Output of a DFT surrogate for known or invented materials.

ML-r²SCAN+rVV10 run on Y5Ge3(0001) deposited on Cu(110), lattice match 4 finished: junction contact potential = -1.7 eV
ML-r²SCAN+rVV10 run on MgPd(111) deposited on Ni3P(110) finished: junction contact potential = -0.5 eV
ML-r²SCAN+rVV10 run on Pt(111) deposited on ZrSiS(001), lattice match 2 finished: junction contact potential = 1.0 eV
ML-r²SCAN+rVV10 run on TiTe2(0001) deposited on K(110) finished: junction contact potential = 2.7 eV